# Learned estimates of DFT results for known or invented materials (not first-principles results)

crystal; symmetry; system; theory; remark; result
cubic AgBr (111)/orthorhombic HfSi (001) junction; -; -; ML-r2SCAN+rVV10; this method failed a lab check; work of separation W_sep 1.69 J/m²
cubic CaO; Fm-3m; substitutional Br impurity at the O site, defect formation energy minimized over growth conditions; ML-r2SCAN with HSE06 band edges; further charges may be stable; formation energy with the Fermi level at midgap 0.91 eV
Sb2Te3 monolayer supported on MoSi2 (110); -; -; ML-r2SCAN+rVV10 with HSE06 band edges; this method failed a lab check; n-type barrier height -0.24 eV
tetragonal Li2CoGa; I-4m2; -; ML-r2SCAN meta-GGA; -; G-modulus 37.1 GPa
In0.625Al0.375As0.625P0.375/Al0.9375In0.0625As heterojunction on a (110) InP substrate; -; -; ML-HSE06 + SOC; this method failed a lab check; barrier height for electrons going from In0.625Al0.375As0.625P0.375 to In0.0625Al0.9375As 0.30 eV
trigonal Ba3YIn2O6; P-3m1; -; ML-r2SCAN meta-GGA; -; G-modulus 37.2 GPa
orthorhombic YGe3 (010) on top of cubic Si (100); -; -; ML-r2SCAN+rVV10 with HSE06 band edges; this method failed a lab check; n-type barrier height 0.55 eV
orthorhombic Y3SbO7; Amm2; -; ML-HSE06 hybrid DFT; -; electronic dielectric constant 3.70
rhombohedral AlGeTe3; R-3; substitutional Br impurity at the Te site, defect formation energy minimized over growth conditions; ML-r2SCAN+rVV10 with HSE06 band edges; further charges may be stable; formation energy with the Fermi level at midgap 0.97 eV
cubic Ni (111)/tetragonal K2HgO2 (001) junction; -; -; ML-r2SCAN+rVV10; this method failed a lab check; work of separation W_sep 0.40 J/m²
trigonal BaThWO6; P-31c; -; ML-r2SCAN meta-GGA; without LO-TO splitting; top zone-centre optical mode 773 cm-1
hexagonal ScAlO3; P63/mmc; interstitial Sc, defect formation energy minimized over growth conditions; ML-r2SCAN with HSE06 band edges; further charges may be stable; formation energy with the Fermi level at midgap 2.49 eV